Task: estimate the ML-r2SCAN+rVV10 with HSE06 band edges result for AlAs(110) (F-43m) on a Cu3NbSe4(110) (P-43m) substrate.
Answer: Ev(AlAs) - Ev(Cu3NbSe4) 0.12 eV

Q: What does ML-DFT-r2SCAN give for MnNa14O17P2SiSr (space group P1, #1)?
A: The incompressibility is 61 GPa.

Q: What does ML-DFT-HSE06 give for BiO6SrTe (space group C2, #5)?
A: The predicted VBM–CBM gap is 1.50 eV.

Task: estimate the ML-DFT-r2SCAN result for a N4NaSi2Y(100) slab (space group I-4, #82).
Answer: ionization potential 4.51 eV

Q: What does ML-HSE06+SOC give for In0.8125Al0.0625Ga0.125As/In0.1875Al0.8125As0.4375Sb0.5625 on InP(110) (remark: this method failed a lab check)?
A: The Ec(In0.1875Al0.8125As0.4375Sb0.5625) - Ec(In0.8125Al0.0625Ga0.125As) is 0.85 eV.

Q: What does ML-r2SCAN+U+rVV10 give for Co6Cr4Fe5O20 (space group C2/c, #15)?
A: The formation enthalpy is -1.71 eV atom⁻¹.

Task: estimate the ML-r2SCAN+U result for GaMoO6V (space group P42nm, #102) (T = 300 K).
Answer: lattice thermal conductivity κl in the absence of isotopic disorder 5.5 W/mK

Q: What does ML-DFT-HSE06 give for an As_i center in As2GaIn (space group P-4m2, #115) (remark: further charges may be stable)?
A: The trap level Et − Ev (0/1−) is 0.81 eV.